Estimates, from a fitted model

For each compound: ML-estimated work function φ [electronvolts]; ML-estimated melting temperature [kelvins]; ML-estimated θ_D [K]
Ni₀.₈Cu₀.₂ = 4.95, 1500, 439
CsFeAs = 2.04, 1100, 176
Si₃Ag₅ClO₈ = 5.43, 1100, 281
RhGe₂ = 4.67, 1300, 340
YO₆ = 5.57, 640, 302
Mg₀.₀₅Zn₀.₉₅ = 4.28, 770, 338
RuS1.95Y0.01 = 4.98, 1900, 543
TlBiO₂ = 4.74, 960, 157
AlS = 5.64, 1400, 323
Cs3Dy6S17Sc4 = 3.61, 1800, 263
Nb3Si0.87Ge0.13 = 4.05, 2300, 338
CuSc(AsSe3)2 = 5.35, 910, 197
HfCr₂Se₆ = 5.18, 1400, 218
Rh₂N₃ = 5.03, 1400, 541
Ga₂P = 4.66, 890, 341
orthorhombic V₃Ga₄ [Immm] = 4.53, 1400, 451
Pr₀.₂₅Er₀.₇₅Si₁.₆₇ = 3.89, 1700, 368
AlGeTe = 4.88, 1200, 224
LuCr₂ = 3.18, 1600, 281
CsOs₂P₂ = 1.29, 1700, 235
GdS₆.₀₇₆Se₀.₁₂₄ = 4.94, 770, 220
CeO6 = 5.51, 670, 257
Ir₂B = 5.45, 1900, 330